Neural-network predictions for known or invented materials

We ran ML-r2SCAN on the neutral Ge vacancy in Ge3CaRhO6 (R-3c) (Ge-rich conditions) and found that its change in net magnetic moment is 0.03 μB.
We ran ML-r2SCAN on the neutral O vacancy in ScFe7O12 (P-1) (O-rich conditions) and found that its change in net magnetic moment is -0.01 μB.
When a neutral Ni vacancy in Ba3Sc3Ta18Ni3S11 (R3m) (Ni-rich) is calculated with ML-r2SCAN, the change in net magnetic moment is 0.01 μB.
We ran ML-r2SCAN on the neutral Sn vacancy in As4Sn3O12 (Pc) (Sn-rich conditions) and found that its change in net magnetic moment is 0.06 μB.
When the neutral Ti vacancy in K4MgTi3S8 (R-3m) (Ti-rich conditions) is calculated with ML-r2SCAN, the change in net magnetic moment is -2.37 μB.
We ran ML-r2SCAN on the neutral Sc vacancy in ScRuSi (P-62m) (Sc-rich conditions) and found that its change in net magnetic moment is -0.01 μB.
When the neutral Cr vacancy in CrZn12 (Im-3) (Cr-rich conditions) is calculated with ML-r2SCAN, the change in net magnetic moment is 2.35 μB.
We ran ML-r2SCAN on the neutral Sr vacancy in Sr3Ti2O7 (Cmc21) (Sr-rich conditions) and found that its change in net magnetic moment is 1.23 μB.
We ran ML-r2SCAN on the neutral Ga vacancy in MnGaO3 (Pbcm) (Ga-rich conditions) and found that its change in net magnetic moment is 1.09 μB.
We ran ML-r²SCAN+U on the neutral P vacancy in Mg2Mn(PO4)2 (P21/c) (P-rich conditions) and found that its change in net magnetic moment is 1.04 μB.
We ran ML-r2SCAN on the neutral As vacancy in Cu7As4 (P21212) (As-rich conditions) and found that its change in net magnetic moment is 0.00 μB.
We ran ML-r2SCAN on a neutral Sb vacancy in Sr2Mn3Sb2O2 (I4/mmm) (Sb-rich) and found that its change in net magnetic moment is 0.64 μB.
When the neutral B vacancy in CoB4 (cobalt tetraboride) (P-3m1) (B-rich conditions) is calculated with ML-r2SCAN, the change in net magnetic moment is 0.00 μB.
When a neutral Al vacancy in Pt2Al9 (P21/c) (Al-rich) is calculated with ML-r2SCAN, the change in net magnetic moment is 0.00 μB.
When a neutral lattice vacancy in Nb (niobium) (Im-3m) (Nb-rich conditions) is calculated with ML-r2SCAN, the change in net magnetic moment is -0.01 μB.
We ran ML-r2SCAN on the neutral O vacancy in Cd3Sb2O6 (Pbam) (O-rich conditions) and found that its change in net magnetic moment is 0.00 μB.